Estimated by a model fitted to DFT

P42/mnm MoO2(100) on R-3m MgAl2Se4(0001); ML-r2SCAN+rVV10 (remark: this method failed a lab check: work of separation); work of separation 0.23 J/m²